ML estimates (not calculations).

an ML model of the study of adsorption in HSE06+D4 (starting from r²SCAN's structures) run on monoclinic Mg14SnTe16 in Cm, (010) surface plane finished: CO adsorption energy (HSE06+D4) = -0.69 eV
ML-r²SCAN run on FeCo2N in Pnma, (110) surface finished: NH3 adsorption energy using the regularized-restored SCAN (r²SCAN) functional = -1.05 eV